A fitted model's guesses for possibly hypothetical materials (not calculations).

Calculations on Hᵢ in SrIn₂O₄ [Pnma] with ML-DD-RSH-CAM (remark: further charges may be stable) yield a (+/0) CTL above the VBM of 4.6 eV.

With an ML model of a dielectric-dependent hybrid with spin–orbit coupling, we obtain for a β-Al₀.₅In₀.₂₅Ga₁.₂₅O₃/β-Al₁.₂₅In₀.₂₅Ga₀.₅O₃ heterostructure, pseudomorphic on β-Ga₂O₃(001) (remark: this method failed a lab check) a CBO (β-Al₁.₂₅In₀.₂₅Ga₀.₅O₃ relative to β-Al₀.₅In₀.₂₅Ga₁.₂₅O₃) of 0.5 eV.

Calculations on single-layer PtTe₂/Cu₃Au(111) with ML-r2SCAN+rVV10 yield a work of separation without relaxation of 1.2 J/m2.

With ML-HSE06 on a learned potential's paths, we obtain for V_O migration in LaAlO₃ [Pm-3m] (ion charge: -2, path: the easiest) a migration energy of 0.6 eV.